Approximate values: calculated results with some random noise added.

Checked the approximate r2SCAN lowest calculated energy vs. the NN pair (charge 0, separation 4.34 Å) for a pair made of a germanium-for-gallium substitution and a zinc-for-gallium substitution (GeGa–ZnGa) in beta-gallium(III) oxide and got about 0.23 eV.
Turning to a cubic Gd$_{2}$O$_{3}$ (110)/monoclinic Sr$_{2}$B$_{2}$O$_{5}$ (001) junction (remark: 4f levels left out), the approximate r2SCAN+rVV10 with HSE06 band edges barrier height for holes going from Gd$_{2}$O$_{3}$ to Sr$_{2}$B$_{2}$O$_{5}$ amounts to about 0.40 eV.
For a pair made of a hafnium-for-germanium substitution and a nitrogen-for-oxygen substitution (HfGe–NO) in α-quartz germania, we find the approximate r2SCAN acceptor level (0/−) above E$_{v}$ to be 2.7 eV.
For reference, the approximate r2SCAN lowest calculated energy vs. the NN pair (charge -1, separation 4.28 Å) for F on O's site next to Sr on Hf's site in monoclinic HfO2 (P21/c) is 0.71 eV.
Applied to Os deposited on amorphous SiO$_{2}$ (remark: a learned potential made the glass; doubtful), approximate r2SCAN with HSE06 band edges gives the E$_{F}$ − E$_{v}$ at the interface as about 4.8 eV.
For Au with Sr in solid solution (600 K), approximate r2SCAN gives the grain boundary segregation free energy as -1.0 eV.
In the approximate HSE06 + SOC description of In$_{0.625}$Al$_{0.1875}$Ga$_{0.1875}$P/Al$_{0.625}$Ga$_{0.375}$As, (001) orientation, at the in-plane lattice constant of GaAs, the barrier height for holes going from In$_{0.625}$Al$_{0.1875}$Ga$_{0.1875}$P to Al$_{0.625}$Ga$_{0.375}$As is -0.15 eV.
The approximate r2SCAN number for the ΔE$_{seg}$ (deepest site) of Ni with Ga in solid solution (450 K) is about 0.02 eV.
Based on approximate r2SCAN+rVV10 with HSE06 band edges, the E$_{c}$ − E$_{F}$ at the interface for a tetragonal Hf$_{2}$Si (101)/GaSe (0001) [P6$_{3}$/mmc] Schottky contact (remark: this method failed a lab check: a barrier's change between two metals on one substrate) is estimated at 0.31 eV.
As for Mo with Y in solid solution (550 K), the grain boundary segregation free energy with approximate r2SCAN comes out at -1.46 eV.
What does approximate HSE06 give for the energy barrier for three-dimensional migration of interstitial boron ($\mathrm{B_{i}}$) diffusion in bixbyite yttria (charge state +3)? 2.5 eV.
This section concerns magnesium occupying Ge or Si lattice sites at the interface of Si$_{0.75}$Ge$_{0.25}$ on (110)-oriented silicon (1.19×10¹⁴ atoms/cm²) (remark: another sort of site lies lower; the alloy is an ordered stand-in), whose solute partitioning energy from silicon into Si$_{0.75}$Ge$_{0.25}$ in approximate HSE06 is -0.28 eV.
Question: For cubic Ge (100) with a tetragonal ZrH$_{2}$ (101) overlayer (remark: this method failed a lab check: work of separation), what is the work of interfacial separation in approximate r2SCAN+rVV10? Answer: about 2.3 J/m^2.
Q: What is the approximate r2SCAN E$_{m}$ along [0 0 1] for He migration by the interstitial mechanism in Si3N4 (P63/m, β-phase, charge 0)? A: about 0.5 eV.
